Estimates from a network trained on simulations (not calculations)

Task: estimate the ML-r2SCAN result for CaF16In6SnZn in C2.
Answer: vib. free energy (100 K) 31 meV/atom

Q: What does ML-r2SCAN+rVV10 give for PdY2Se2S2 in C2?
A: The vib. free energy (100 K) is 26 meV/atom.

Q: What does ML-r2SCAN give for Li2O2Pb in Pbcn?
A: The vib. free energy (100 K) is 59 meV/atom.

Q: What does ML-r2SCAN+U give for CaIrNi2O6 in R3?
A: The vib. free energy (100 K) is 64 meV/atom.